Machine-learning estimates, not calculations

compound & method & remark & W_sep [J/m^2] \\
\hline
V5Si3(100)/HgCdTe2(001) [zincblende (100)] junction & ML-predicted r²SCAN+rVV10 & this method failed a lab check: work of separation & 2.47 \\
Rh(111) on top of C-terminated Ti3AlC(111) & ML-predicted r²SCAN+rVV10 & this method has passed no lab check, and failed one on pairs that react & 5.38 \\
CuPd(110) on top of La2SiO5(100) & ML-predicted r²SCAN+rVV10 & this method failed a lab check: a work of adhesion's change between two substrates & 1.1 \\
Pd(001) on top of B-terminated W2B(001) & ML-predicted r²SCAN+rVV10 & this method has passed no lab check, and failed one on pairs that react & 4.44 \\
Ni3Se2(01-12)/TiB2(10-11) junction & ML-predicted r²SCAN+rVV10 & - & 2.01 \\
P63/mmc NiSb(10-11) on P213 RhSi(110) & ML-predicted r²SCAN+rVV10 & - & 2.29 \\
cubic La(100)/Ti5Si3(0001) junction & ML-predicted r²SCAN+rVV10 & - & 2.66 \\
SnS2(0001)/ZnWO4(110) junction & ML-predicted r²SCAN+rVV10 & - & 0.22 \\